Estimates for ideal, clean interfaces

estimated r2SCAN+rVV10 gives I4/mmm Mn2Au(001) on P63/mmc MoS2(0001) (remark: this method failed a lab check: work of separation) a work of separation W_sep of 1.2 J m⁻².
estimated r2SCAN+rVV10 predicts that Hf(0001) on PtSi(111) (MnP structure) (remark: this method has passed no lab check, and failed one on pairs that react) has a work of separation W_sep of 4.09 J m⁻².
estimated r2SCAN+rVV10 predicts that cubic Cu (111) deposited on cubic TiRu (111) has a work of separation W_sep of 3.62 J m⁻².
estimated r2SCAN+rVV10 predicts that orthorhombic SrRuO₃ (010) deposited on cubic Na₂O (110) (remark: this method failed a lab check: work of separation) has a work of separation W_sep of 1.78 J m⁻².
estimated r2SCAN+rVV10 predicts that Bi(0001) on PtCoO2(01−12) (delafossite structure) (remark: this method has passed no lab check, and failed one on pairs that react) has a work of separation W_sep of 0.88 J m⁻².
estimated r2SCAN+rVV10 gives tetragonal BaHfN₂ (001) deposited on cubic TiCoSb (100) a work of separation W_sep of 1.74 J m⁻².
estimated r2SCAN+rVV10 gives P42/mnm MgF2(110) on F-43m LiZnN(110) a work of separation W_sep of 0.57 J m⁻².
estimated r2SCAN+rVV10 gives cubic TiRe (111) deposited on cubic NdCd (100) a work of separation W_sep of 3.66 J m⁻².
estimated r2SCAN+rVV10 gives cubic ZrW₂ (110) deposited on cubic La (100) a work of separation W_sep of 3.23 J m⁻².
estimated r2SCAN+rVV10 gives tetragonal PdS (001) deposited on cubic AgI (100) a work of separation W_sep of 0.6 J m⁻².
estimated r2SCAN+rVV10 gives cubic YNiSb (110) deposited on orthorhombic RbO (011) a work of separation W_sep of 0.71 J m⁻².
estimated r2SCAN+rVV10 gives P-6m2 MoC(11-20) on Pmmn Cu3Al(021) a work of separation W_sep of 3.18 J m⁻².